Machine-learning estimates, not calculations

Compound  Symmetry  System  Theory  Remark  Result
α-Al2O3  R-3c  one F atom in an interstitial position with the Ti-on-Al substitution as its nearest neighbour  estimated HSE06  shallow levels aren't counted  position of the 0/-1 level above the VBM 4.7 eV
zircon (ZrSiO4)  -  Zn_Zr-V_Zr complex  ML-HSE06  shallow levels aren't counted  transition level for -2/-3 relative to the VBM 2.13 eV
β-Ga2O3  -  nearest-neighbour pair of Sn on the Ga sublattice and the Mn-on-Ga substitution  ML-HSE06  shallow levels aren't counted  thermodynamic charge transition level (+2/+1) from the valence band 1.35 eV
wurtzite GaN  P63mc  carbon atom at an interstitial site next to a Cl_i interstitial  surrogate HSE06  shallow levels aren't counted  thermodynamic 0/-1 level above the valence band 2.81 eV
α-quartz SiO2  P3221  Sb on Si's site next to interstitial O  ML-predicted HSE06  shallow levels aren't counted  position of the 0/-1 level above the VBM 2.82 eV
rutile SnO2  -  one Te atom in place of a host O atom with the Fe interstitial as its nearest neighbour  ML-HSE06  shallow levels aren't counted  +4/+3 level relative to the VBM 0.53 eV
monoclinic HfO2  -  single Li interstitial and the Li interstitial side by side  ML-estimated HSE06  shallow levels aren't counted  E(+2/0) − E_VBM 4.99 eV
c-Si  -  vanadium at an interstitial site paired with a substitutional tellurium atom  ML-estimated HSE06 hybrid DFT  shallow levels aren't counted  transition level above valence band (+2/+1) 0.3 eV
4H-SiC  P63mc  Sr on C's site next to interstitial Ni  surrogate HSE06  shallow levels aren't counted  +2/+1 level relative to the VBM 0.9 eV
wurtzite AlN  -  Ti at a site normally held by Al and Mn at a site normally held by Al on neighbouring sites  ML-HSE06  shallow levels aren't counted  transition level above valence band (0/-1) 4.03 eV
2H-MoS2  P63/mmc  La_Mo-V_S pair  ML-HSE06  shallow levels aren't counted  thermodynamic charge transition level (-1/-2) from the valence band 1.29 eV
cuprite Cu2O  -  nearest-neighbour configuration of Na at a site normally held by Cu and C on the O sublattice  ML-predicted HSE06  shallow levels aren't counted  position of the -1/-2 level above the VBM 1.95 eV
β-Si3N4  -  B_Si-Zn_Si pair  surrogate HSE06  shallow levels aren't counted  transition level above valence band (-2/-3) 2.5 eV
cubic InP  F-43m  As on In's site next to Te on P's site  ML-HSE06  shallow levels aren't counted  (+3/+2) level measured from the valence band maximum 0.04 eV
quartz-type GeO2  -  Be on Ge's site next to interstitial Cr  ML-predicted HSE06  shallow levels aren't counted  thermodynamic charge transition level (+1/0) from the valence band 1.86 eV
bixbyite Sc2O3  -  F on O's site next to Fe on Sc's site  surrogate HSE06  shallow levels aren't counted  location of ε(+3/+2) above the valence band edge 0.2 eV